# Neural-network predictions for real and hypothetical materials (not calculations)

crystal; theory; remark; Schottky barrier Φ_n [eV]
orthorhombic HfSi2(010) contact on cubic HfO2(110), lattice match 2; ML-r2SCAN+rVV10 with HSE06 band edges; this method failed a lab check; 1.18